According to ML-r²SCAN, Na10CaSn12 intermetallic [I-43m] has an average LO phonon energy of 16.8 meV. According to ML-r2SCAN+rVV10 and r2SCAN, ScInS3 (scandium indium sulfide) [Cmc2_1] has an average LO phonon energy of 39.1 meV. According to ML-r²SCAN, Rb2LiAlP2 [Ibam] has an average LO phonon energy of 33.2 meV. According to ML-r²SCAN, Ga4SiGeSe2 [C222_1] has an average LO phonon energy of 27.9 meV. At the ML-r2SCAN+rVV10 and r2SCAN level, Tl3AgSe2 [P-3m1] shows an average LO phonon energy of 14.8 meV. At the ML-r²SCAN level, CsZn2(GaO3)F2 [R32] shows an average LO phonon energy of 40.0 meV. At the ML-r²SCAN level, SrCdO2 (strontium cadmium oxide) [C2/m] shows an average LO phonon energy of 54.2 meV. According to ML-r²SCAN, PbCVO5 [P-1] has an average LO phonon energy of 43.5 meV. At the ML-r²SCAN level, Gd4GeO8 [Pnma] shows an average LO phonon energy of 60.1 meV. According to ML-r2SCAN+rVV10 and r2SCAN, In8As6Te3 [Cm] has an average LO phonon energy of 21.8 meV. At the ML-r²SCAN level, MgCdTe2 (magnesium cadmium telluride) [P-42_1m] shows an average LO phonon energy of 24.0 meV. At the ML-r²SCAN level, KSiO2N5 [P21/c] shows an average LO phonon energy of 36.0 meV. According to ML-r²SCAN, MgSiSe [P42nm] has an average LO phonon energy of 37.4 meV. According to ML-r²SCAN, Cd2SnGeP4 [I-4] has an average LO phonon energy of 37.1 meV. At the ML-r²SCAN level, La2US5 (lanthanum uranium sulfide) [Pnma] shows an average LO phonon energy of 33.3 meV. According to ML-r2SCAN+rVV10 and r2SCAN, Sb2OS2 (antimony oxysulfide) [C2/m] has an average LO phonon energy of 32.4 meV. According to ML-r2SCAN+rVV10 and r2SCAN, LiNbTl6Pt2S8 [Immm] has an average LO phonon energy of 15.8 meV. According to ML-r2SCAN+rVV10 and r2SCAN, HgO [Pbcm] has an average LO phonon energy of 37.8 meV. At the ML-r²SCAN level, Li2MgHfO4 (lithium magnesium hafnium oxide) [P2/c] shows an average LO phonon energy of 76.8 meV. At the ML-r²SCAN level, K4Th2Cu2SiS9 [R3m] shows an average LO phonon energy of 27.9 meV. According to ML-r2SCAN+rVV10 and r2SCAN, Rb2SnAs2 (rubidium tin arsenide) [Ibam] has an average LO phonon energy of 16.9 meV. At the ML-r²SCAN level, RbNaLi4Al2Te6 [Amm2] shows an average LO phonon energy of 21.2 meV. According to ML-r²SCAN, MgAl2Se4 (magnesium aluminum selenide) [Pc] has an average LO phonon energy of 39.0 meV. At the ML-r²SCAN level, Cd3O2Br2 [Cmcm] shows an average LO phonon energy of 27.9 meV. At the ML-r²SCAN level, Au2GaAlO4 (gold gallium aluminum oxide) [P-3m1] shows an average LO phonon energy of 67.9 meV. At the ML-r²SCAN level, Zn3Al2Ge3P8 [P-4] shows an average LO phonon energy of 46.6 meV. At the ML-r²SCAN level, MgVSiAs3O13 [P1] shows an average LO phonon energy of 74.6 meV. According to ML-r²SCAN, ErClF [P4/nmm] has an average LO phonon energy of 32.4 meV. At the ML-r²SCAN level, Sr15Ni2Sn3O20 (strontium nickel tin oxide) [Pbca] shows an average LO phonon energy of 49.1 meV. According to ML-r²SCAN, Na10SrSn12 [I-43m] has an average LO phonon energy of 16.3 meV. At the ML-r²SCAN level, K3RbP2O7 [C222_1] shows an average LO phonon energy of 37.0 meV. According to ML-r2SCAN+rVV10 and r2SCAN, CuAl5Te8 [C2] has an average LO phonon energy of 33.0 meV.